# Predictions of a model fitted to DFT for known or invented materials

When XeF4 (100) with a TmIn3 (111) overlayer is calculated with ML-r2SCAN+rVV10 with HSE06 band edges (remark: this method failed a lab check; 4f levels left out), the E_c − E_F at the interface is 1.25 eV.
When Ag2ZnSnS4 (103) with a SrSn (001) overlayer is calculated with ML-r2SCAN+rVV10 with HSE06 band edges (remark: this method failed a lab check), the E_c − E_F at the interface is 0.24 eV.